Estimated by a model fitted to DFT

wurtzite gallium mononitride, pair made of strontium on the gallium site and selenium on the nitrogen site by surrogate DFT-HSE06 => complex binding energy (Se_N• + Sr_Ga× ⇌ (Se_N-Sr_Ga)•, positive if bound) 0.18 eV
zinc-blende SiGe, pair made of strontium on the germanium site and indium on the germanium site, an ordered alloy by ML-DFT-HSE06 => complex binding energy (In_Ge′ + Sr_Ge× ⇌ (In_Ge-Sr_Ge)′, positive if bound) 0.32 eV
α-quartz silicon(IV) oxide, pair made of sodium at an interstitial site and copper at an interstitial site by ML-predicted DFT-HSE06 => complex binding energy (Cu_i• + Na_i• ⇌ (Cu_i-Na_i)••, positive if bound) -0.97 eV
α-SnO [P4/nmm], Ga on Sn's site next to Ti on Sn's site by ML-estimated DFT-HSE06 => complex binding energy (neutral defects, positive if bound) 0 eV
monoclinic ZrO2 [P21/c], Hf on Zr's site next to In on Zr's site by estimated DFT-HSE06 => complex binding energy (Hf_Zr× + In_Zr′ ⇌ (Hf_Zr-In_Zr)′, positive if bound) 0.01 eV
4H-carborundum [P63mc, No. 186], pair made of interstitial carbon and germanium on the carbon site by estimated DFT-HSE06 => complex binding energy (Ge_C• + C_i•• ⇌ (Ge_C-C_i)•••, positive if bound) 0.92 eV
C [Fd-3m], O on C's site next to interstitial N by surrogate DFT-HSE06 => complex binding energy (O_C× + N_i× ⇌ (O_C-N_i)×, positive if bound) 4.41 eV
wurtzite aluminium nitride [P63mc, No. 186], pair made of yttrium on the aluminum site and manganese on the aluminum site by ML-DFT-HSE06 => complex binding energy (Fermi energy at the valence band edge, positive if bound) 0.05 eV
θ-aluminum(III) oxide [C2/m, No. 12], pair made of fluorine on the oxygen site and arsenic on the oxygen site by ML-DFT-HSE06 => complex binding energy (As_O• + F_O• ⇌ (As_O-F_O)••, positive if bound) -0.16 eV
rhombohedral lanthanum aluminium oxide, pair made of hydrogen at an interstitial site and rhenium on the lanthanum site by ML-predicted DFT-HSE06 => complex binding energy (Re_La× + H_i′ ⇌ (Re_La-H_i)′, positive if bound) 1.84 eV
m-hafnium(IV) oxide, pair made of sodium on the hafnium site and fluorine on the oxygen site by ML-DFT-HSE06 => complex binding energy (F_O• + Na_Hf′ ⇌ (F_O-Na_Hf)×, positive if bound) 0.98 eV
β-trisilicon tetranitride [P63/m, No. 176], pair made of potassium on the silicon site and hafnium on the silicon site by ML-DFT-HSE06 => complex binding energy (Hf_Si× + K_Si′ ⇌ (Hf_Si-K_Si)′, positive if bound) 0.82 eV
B4 zinc monoxide, pair made of titanium on the zinc site and niobium on the zinc site by estimated DFT-HSE06 => complex binding energy (Nb_Zn• + Ti_Zn•• ⇌ (Nb_Zn-Ti_Zn)•••, positive if bound) -0.81 eV
diamond cubic elemental silicon, pair made of lithium at an interstitial site and chromium at an interstitial site by estimated DFT-HSE06 => complex binding energy (Cr_i• + Li_i• ⇌ (Cr_i-Li_i)••, positive if bound) -0.17 eV
tetragonal SrTiO3 [I4/mcm], Al on Sr's site next to Li on Ti's site by ML-predicted DFT-HSE06 => complex binding energy (neutral defects, positive if bound) 3.44 eV
rutile tin(IV) oxide, pair made of magnesium on the tin site and chlorine on the oxygen site by surrogate DFT-HSE06 => complex binding energy (Fermi energy at mid-gap, positive if bound) 1.69 eV
C-type yttrium sesquioxide, pair made of sodium at an interstitial site and cobalt at an interstitial site by ML-estimated DFT-HSE06 => complex binding energy (Co_i•• + Na_i• ⇌ (Co_i-Na_i)•••, positive if bound) -0.49 eV
monoclinic HfZrO4 (hafnium zirconate) [Pc, No. 7], pair made of fluorine at an interstitial site and tantalum on the hafnium site, an ordered alloy by ML-DFT-HSE06 => complex binding energy (Ta_Hf′ + F_i′ ⇌ (Ta_Hf-F_i)′′, positive if bound) 0.16 eV
zinc-blende GaAs [F-43m], Si on Ga's site next to Ta on Ga's site by ML-DFT-HSE06 => complex binding energy (Si_Ga• + Ta_Ga× ⇌ (Si_Ga-Ta_Ga)•, positive if bound) 0.09 eV
monoclinic InGaZnO4 (indium gallium zinc oxide) [P2/m, No. 10], pair made of tin on the indium site and magnesium on the indium site, an ordered alloy by ML-estimated DFT-HSE06 => complex binding energy (Fermi energy at the conduction band edge, positive if bound) 0.36 eV
cubic BN (boron nitride) [F-43m, No. 216], pair made of carbon at an interstitial site and indium on the boron site by surrogate DFT-HSE06 => complex binding energy (Fermi energy at mid-gap, positive if bound) 0.64 eV
CaF2 [Fm-3m], Al on Ca's site next to Y on Ca's site by surrogate DFT-HSE06 => complex binding energy (Al_Ca• + Y_Ca• ⇌ (Al_Ca-Y_Ca)••, positive if bound) -0.12 eV
rutile titanium(IV) oxide, pair made of tin on the titanium site and lithium on the titanium site by estimated DFT-HSE06 => complex binding energy (neutral defects, positive if bound) 0.03 eV
cubic indium monophosphide [F-43m, No. 216], pair made of hydrogen at an interstitial site and gallium on the indium site by ML-predicted DFT-HSE06 => complex binding energy (Ga_In× + H_i′ ⇌ (Ga_In-H_i)′, positive if bound) 0.22 eV